KGdBaO3 in Cmcm / ML-r2SCAN+U shifted to the HSE06 gap / refractive index at a wavelength of 589 nm: 1.9
PbLaFeTiO6 in Imm2 / ML-r2SCAN+U shifted to the HSE06 gap / refractive index at a wavelength of 589 nm: 2.5
AGGS in P1 / ML-r2SCAN shifted to the HSE06 gap / refractive index at a wavelength of 589 nm: 2.5
La3Zn3SbPb2O14 in P321 / ML-r2SCAN shifted to the HSE06 gap / refractive index at a wavelength of 589 nm: 2.1
CaMg3F8 in Cm / ML-r2SCAN shifted to the HSE06 gap / refractive index at a wavelength of 589 nm: 1.4
Nd3Mo4O16F in P-1 / ML-r2SCAN shifted to the HSE06 gap / refractive index at a wavelength of 589 nm: 2.0
SbRuO4 in Cmc21 / ML-r2SCAN shifted to the HSE06 gap / refractive index at a wavelength of 589 nm: 3.0
tin tetrafluoride in Cmce / ML-r2SCAN+U+rVV10 shifted to the HSE06 gap / refractive index at a wavelength of 589 nm: 1.6
BiScGa2S6 in P21/m / ML-r2SCAN+rVV10 shifted to the HSE06 gap / refractive index at a wavelength of 589 nm: 2.8
Pd3C2S8 in P-3m1 / ML-r2SCAN+rVV10 shifted to the HSE06 gap / refractive index at a wavelength of 589 nm: 2.9
Li3CaTaFeO6 in C2 / ML-r2SCAN+U shifted to the HSE06 gap / refractive index at a wavelength of 589 nm: 2.0
Ba6Co2CuRu3O18 in P-3m1 / ML-r2SCAN+U shifted to the HSE06 gap / refractive index at a wavelength of 589 nm: 3.0
ordered Rb0.5K0.5NaSe in P4mm / ML-r2SCAN+rVV10 shifted to the HSE06 gap / refractive index at a wavelength of 589 nm: 2.0
CsAg2Cl3 in Immm / ML-r2SCAN+rVV10 shifted to the HSE06 gap / refractive index at a wavelength of 589 nm: 1.9
TlPbInCl6 in P312 / ML-r2SCAN+rVV10 shifted to the HSE06 gap / refractive index at a wavelength of 589 nm: 1.9
C8H6SrO5 in P21/c / ML-r2SCAN+rVV10 shifted to the HSE06 gap / refractive index at a wavelength of 589 nm: 1.8